Machine-learning estimates for real and hypothetical materials (not first-principles results).

ML-DFT (r2SCAN) run on BiAsTe3 (Fdd2) finished: r2SCAN band gap before spin-orbit correction = 0.62 eV
ML-DFT (r2SCAN) run on Na2ZrSb2Se6 (C2/m, no. 12) finished: r2SCAN band gap before spin-orbit correction = 1.14 eV
ML-DFT (r2SCAN) run on CsRb2CaCl5 (Immm, no. 71) finished: r2SCAN band gap before spin-orbit correction = 5.46 eV
ML-DFT (r2SCAN) run on C12H26Cl2P2O2 (P-1, no. 2) finished: r2SCAN band gap before spin-orbit correction = 5.36 eV